Estimated by a model fitted to DFT

With ML-HSE06, we obtain for a nearest-neighbor pair of sulfur substituting for nitrogen and gallium replacing a boron atom in h-BN [P63/mmc] a binding energy (positive if they attract) (Fermi level at the valence band's top) of 0.28 eV.

Calculations on Sb substituting for Al paired with interstitial O in zinc-blende AlAs [F-43m] with ML-predicted HSE06 yield a fixed-charge binding energy (q = +2) of 0.09 eV.

With ML-predicted HSE06, we obtain for La occupying one Sn site and F occupying one O site side by side in rutile SnO2 a E_B (neutral) of 3.02 eV.

Calculations on substitutional silver on the hafnium sublattice paired with zirconium replacing a hafnium atom in monoclinic HfO2 with ML-estimated HSE06 yield a pair binding energy (Ag_Hf(-2) + Zr_Hf(0) → Ag_Hf–Zr_Hf(-2)) of 0.09 eV.

With surrogate HSE06, we obtain for O at a site normally held by N and Se substituting for N on neighbouring sites in wurtzite GaN a binding energy with the Fermi level at the conduction band's bottom of -0.29 eV.

Calculations on a Si-for-W substitution adjacent to vanadium in an interstitial position in tungstenite (tungsten disulfide) [P6_3/mmc, hexagonal] with ML-HSE yield a binding energy for Si_W^-1 + vanadium_i^+2 ⇌ (Si_W–vanadium_i)^+1 (isolated defects minus complex) of 1.83 eV.

With ML-estimated HSE06, we obtain for In substituting for Si beside Be on the Si site in 4H-SiC a fixed-charge binding energy for Be_Si(-1) + In_Si(-1) → Be_Si–In_Si(-2) of -0.15 eV.

With ML-HSE06, we obtain for C at an O site paired with Na at a Sr site in tetragonal SrTiO3 [I4/mcm] a binding energy (positive if they attract) (C_O(-2) + Na_Sr(-1) → C_O–Na_Sr(-3)) of -0.34 eV.

Calculations on a complex of N at an interstitial site and an interstitial Na atom at nearest-neighbour separation in rutile GeO2 with ML-HSE06 yield a binding energy (positive if they attract) (N_i(0) + Na_i(+1) → N_i–Na_i(+1)) of 0.46 eV.

Calculations on the Be_C-Cr_i pair in cubic diamond (C) with surrogate HSE06 yield a neutral-state association energy of 7.97 eV.

With ML-estimated HSE06, we obtain for a complex of C substituting for N and an Y atom occupying a Si site in beta-Si3N4 [P63/m] an energy lowering upon pairing, C_N(+1) + Y_Si(-1) → C_N–Y_Si(0) of 0.92 eV.

With ML-predicted HSE06, we obtain for a complex of a single Sn atom replacing Al and the Ti-on-Al substitution at nearest-neighbour separation in alpha-Al2O3 [R-3c] a neutral binding energy of 0.56 eV.

Calculations on In substituting for Zr in the first coordination shell of Ti substituting for Hf in Hf0.5Zr0.5O2 in hafnia's polar orthorhombic form, with Hf and Zr in alternate (001) planes with estimated HSE06 yield a binding energy for all-neutral constituents of 0.2 eV.

Calculations on interstitial Be next to interstitial Li in β-Ga2O3 with ML-HSE06 yield an equilibrium binding energy at the host's own trapped hole's level of -0.56 eV.

Calculations on a carbon atom occupying an oxygen site next to yttrium substituting for lanthanum in hexagonal La2O3 with surrogate HSE06 yield a binding energy for E_F pinned at the conduction band's bottom of -0.05 eV.

Calculations on Hf on Be's site next to In on Be's site in wurtzite BeO [P63mc] with estimated HSE06 yield a binding energy with the Fermi level at mid-gap of -1.4 eV.

With surrogate HSE06, we obtain for the W_Ga-Cu_i complex in zinc-blende GaAs a binding energy (positive if they attract) (W_Ga(0) + Cu_i(+1) → W_Ga–Cu_i(+1)) of 0.44 eV.

With ML-predicted HSE06, we obtain for Ni at an interstitial site and Na occupying one In site on neighbouring sites in c-In2O3 a binding energy of the complex formed via Na_In(-1) + Ni_i(+2) → Na_In–Ni_i(+1) of 2.01 eV.

Calculations on a complex of one K atom in an interstitial position and the Sb interstitial at nearest-neighbour separation in zinc-blende GaSb with ML-predicted HSE06 yield a binding energy of the complex formed via K_i(+1) + Sb_i(-1) → K_i–Sb_i(0) of 0.55 eV.

Calculations on a complex of the Ti_Ge substitutional defect and a single Te atom replacing Ge at nearest-neighbour separation in diamond-cubic Ge [Fd-3m] with surrogate HSE06 yield a binding energy (positive if they attract) (between neutral defects) of 0.27 eV.

Calculations on a hafnium atom occupying an aluminum site beside bromine substituting for nitrogen in wurtzite AlN with estimated HSE06 yield a complex binding energy with E_F at the conduction band's bottom of 1.26 eV.

Calculations on an extra Cl atom between lattice sites with interstitial Li as its nearest neighbour in α-SnO [P4/nmm] with ML-HSE06 yield a neutral binding energy of 1.02 eV.

Calculations on a single P atom replacing W in the first coordination shell of one Cd atom in place of a host W atom in bulk 2H-WSe2 with ML-estimated HSE06 yield a binding energy (positive if they attract) (Fermi level at the conduction band's bottom) of -0.56 eV.

With ML-HSE06, we obtain for Cl on Si's site next to interstitial H in diamond cubic Si [Fd-3m] a stabilization energy of the pair in Cl_Si(0) + H_i(+1) → Cl_Si–H_i(+1) of 2.28 eV.

With ML-predicted HSE06, we obtain for In on Sc's site next to interstitial Cl in bixbyite Sc2O3 an association energy for In_Sc(0) + Cl_i(0) → In_Sc–Cl_i(0) of 0.2 eV.

With surrogate HSE06, we obtain for F at a site normally held by P as a nearest neighbour of one As atom in place of a host In atom in ZB InP a binding energy (positive if they attract) (Fermi level at the valence band's top) of -0.02 eV.

Calculations on a vacancy on the In sublattice and a vacancy on the In sublattice side by side in crystalline InGaZnO4, with Ga and Zn ordered in rows with surrogate HSE06 yield a complex binding energy, v_In(-3) + v_In(0) → v_In–v_In(-3) of 0.83 eV.

With ML-HSE06, we obtain for a C interstitial beside Al on the Ga site in zinc-blende GaP [F-43m] a fixed-charge binding energy (q = -2) of 0.38 eV.

Calculations on the Na_In-H_i pair in In0.5Ga0.5As, with In and Ga in alternate (001) planes (the real alloy is mostly random) with ML-HSE06 yield a binding energy (Fermi level at mid-gap) of 1.09 eV.

With ML-HSE06, we obtain for the Be_B substitutional defect immediately neighbouring substitutional Ga on the B site in c-BAs a reaction energy gain for Be_B(-1) + Ga_B(0) → Be_B–Ga_B(-1) of -0.03 eV.

With estimated HSE06, we obtain for a single Se atom replacing O with a vacancy left by a missing Si atom as its nearest neighbour in orthorhombic Si2N2O a binding energy (Fermi level at the valence band's top) of 6.6 eV.

Calculations on Lu on Al's site next to N on O's site in rhombohedral perovskite LaAlO3 with estimated HSE06 yield a binding energy at E_F = mid-gap of -0.07 eV.